bilayer TaNiTe2 was studied in ML-r²SCAN+rVV10 (remark: this method failed a lab check), where its work of separation equals 0.372 J/m².

Within ML-r²SCAN+rVV10, bilayer PtCoAsO6 (remark: this method failed a lab check) is found to have a work of separation of 0.440 J/m².

two-layer Cu3Se2O6Cl2 was studied in ML-r²SCAN+rVV10 (remark: this method failed a lab check), where its work of separation equals 0.270 J/m².

two-layer CoPS3 was studied in ML-r²SCAN+rVV10 (remark: this method failed a lab check), where its work of separation equals 0.294 J/m².

two-layer NiSiTe was studied in ML-r²SCAN+rVV10 (remark: this method failed a lab check), where its work of separation equals 0.431 J/m².

two-layer SbI2 was studied in ML-r²SCAN+rVV10 (remark: this method failed a lab check), where its work of separation equals 0.208 J/m².

Within ML-r²SCAN+rVV10, two-layer MnBr2 (remark: this method failed a lab check) is found to have a work of separation of 0.195 J/m².

Within ML-r²SCAN+rVV10, two-layer Ta2S3O10 (remark: this method failed a lab check) is found to have a work of separation of 0.365 J/m².

Within ML-r²SCAN+rVV10, two-layer TcTe2 (remark: this method failed a lab check) is found to have a work of separation of 0.329 J/m².

two-layer TaV2Te3 was studied in ML-r²SCAN+rVV10 (remark: this method failed a lab check), where its work of separation equals 0.350 J/m².

two-layer RhSe was studied in ML-r²SCAN+rVV10 (remark: this method failed a lab check), where its work of separation equals 0.541 J/m².

two-layer LaTe2I2 was studied in ML-r²SCAN+rVV10 (remark: this method failed a lab check), where its work of separation equals 0.232 J/m².

Within ML-r²SCAN+rVV10, two-layer MgGa2S4 (remark: this method failed a lab check) is found to have a work of separation of 0.253 J/m².

two-layer HgO was studied in ML-r²SCAN+rVV10 (remark: this method failed a lab check), where its work of separation equals 0.451 J/m².

Within ML-r²SCAN+rVV10, two-layer CrAgP2S6 (remark: this method failed a lab check) is found to have a work of separation of 0.252 J/m².

two-layer MnC2N2Se2 was studied in ML-r²SCAN+rVV10 (remark: this method failed a lab check), where its work of separation equals 0.229 J/m².

two-layer GeTe was studied in ML-r²SCAN+rVV10 (remark: this method failed a lab check), where its work of separation equals 0.343 J/m².

two-layer NbTe2I2 was studied in ML-r²SCAN+rVV10 (remark: this method failed a lab check), where its work of separation equals 0.238 J/m².

bilayer CaHCl was studied in ML-r²SCAN+rVV10 (remark: this method failed a lab check), where its work of separation equals 0.363 J/m².

Within ML-r²SCAN+rVV10, bilayer CaTe3 (remark: this method failed a lab check) is found to have a work of separation of 0.355 J/m².

two-layer Ta2NiS6 was studied in ML-r²SCAN+rVV10 (remark: this method failed a lab check), where its work of separation equals 0.328 J/m².

two-layer VF4 was studied in ML-r²SCAN+rVV10 (remark: this method failed a lab check), where its work of separation equals 0.268 J/m².

Within ML-r²SCAN+rVV10, two-layer TaSiTe2 (remark: this method failed a lab check) is found to have a work of separation of 0.362 J/m².

two-layer CaPSe3 was studied in ML-r²SCAN+rVV10 (remark: this method failed a lab check), where its work of separation equals 0.215 J/m².

two-layer Ta2S3 was studied in ML-r²SCAN+rVV10 (remark: this method failed a lab check), where its work of separation equals 0.368 J/m².

bilayer LuSe3 was studied in ML-r²SCAN+rVV10 (remark: this method failed a lab check), where its work of separation equals 0.385 J/m².

two-layer As2S3 was studied in ML-r²SCAN+rVV10 (remark: this method failed a lab check), where its work of separation equals 0.261 J/m².

Within ML-r²SCAN+rVV10, bilayer Mn2SbTe2 (remark: this method failed a lab check) is found to have a work of separation of 0.441 J/m².

two-layer FeGa2S4 was studied in ML-r²SCAN+rVV10 (remark: this method failed a lab check), where its work of separation equals 0.263 J/m².

two-layer GeAs2 was studied in ML-r²SCAN+rVV10 (remark: this method failed a lab check), where its work of separation equals 0.319 J/m².

Within ML-r²SCAN+rVV10, bilayer NbOBr2 (remark: this method failed a lab check) is found to have a work of separation of 0.226 J/m².

two-layer Pd3Pb2Te2 was studied in ML-r²SCAN+rVV10 (remark: this method failed a lab check), where its work of separation equals 0.572 J/m².